Q: What does ML-HSE06 give for manganese tin oxide (MnSn2O6) [#136]?
A: The estimated Eg is 2.58 eV.